Estimated by a model fitted to DFT

[ML-estimated HSE06] wurtzite AlN [P63mc], Li on Al's site next to Se on N's site: pair binding energy (isolated defects minus complex) for Fermi level at the conduction band minimum = 1.74 eV